Approximate values: calculated results with some random noise added.

In approximate r2SCAN+rVV10 with HSE06 band edges, the valence band step from the top layer to the bottom layer associated with PtSSe on WS2 (remark: this method failed a lab check: barrier for holes) is about 0.20 eV.
For the W_sep of P4_2/mnm MoO2(001) deposited on Fm-3m HfN(100), approximate r2SCAN+rVV10 yields 2.78 J m-2.
The approximate r2SCAN (VASP, relaxed) value of the electron Schottky barrier shift Δφ_Bn for the Ga dopant occupying void site 1, surrounded by 1 Ti, 3 Ge and 1 Si atoms, in the film of amorphous-Ti0.50(Si,Ge)0.50-on-Si0.5Ge0.5 contact sample 11 is 0.0 eV.
Q: What is the approximate HSE06 hybrid DFT trap depth E_c − E_t (+/0) for F_O–Cl_O in baddeleyite (ZrO2)? A: 0.07 eV.
The approximate r2SCAN meta-GGA number for the energy to transfer the dopant from the In0.5Al0.5As interior to the interface of In0.5Al0.5As on InP(001) with Cu incorporated interstitially at the interface (0.72×10¹⁴ per cm²) is 0.0 eV.
For Te in place of Ge or Si at the interface of Ge on Si(001) (0.84×10¹⁴ per cm²), the interfacial segregation energy (Si bulk reference) expected from approximate r2SCAN meta-GGA is 0.05 eV.
For Sb on Si's site next to interstitial F in diamond cubic Si (Fd-3m), we find the approximate r2SCAN meta-GGA metastable trap level E_t − E_v (2+/+) to be 0.52 eV.
This section concerns the HfRu/Cd2SeTe(001) contact (remark: this method failed its lab check), whose Schottky barrier to the conduction band in approximate r2SCAN with HSE06 band edges is -0.03 eV.
The approximate r2SCAN (VASP, relaxed) functional places the segregation energy ΔE_seg vs. bulk for In for Si in plane 2 (site 1, with 4 Si as neighbours) at a contact of amorphous Mo0.33Si0.67 on Si, sample 1 at -0.56 eV.
As for phosphorus substituted for germanium or silicon at the interface of Si0.5Ge0.5 grown on Si(001) (0.84×10¹⁴ per cm²) (remark: the alloy is an ordered stand-in), the energy to transfer the dopant from the Si0.5Ge0.5 interior to the interface with approximate r2SCAN meta-GGA comes out at -0.02 eV.
Applied to Sn0.09375Si0.90625/Ge0.5Si0.5, coherently strained to (001)-oriented Si, approximate HSE06 + SOC gives the conduction band step from the first layer to the second layer as -0.11 eV.
With approximate r2SCAN meta-GGA, the E_m (3D) for Sn_i migration in diamond-cubic Ge (Fd-3m, no. 227, net charge 0) (remark: The lowest form's or the saddle's largest moves, in the smaller cell and then in HSE06, add up to over 0.8 Å, so HSE06's value is less sure) is about 1.1 eV.
Approximate PBE0 association energy for Sc_Hf′ + V_O′ → (Sc_Hf–V_O)′′ (energy released on pairing) for Sc on Hf's site next to a vacancy of O in HfZrO4 (Pc, an ordered alloy): about 0.08 eV.
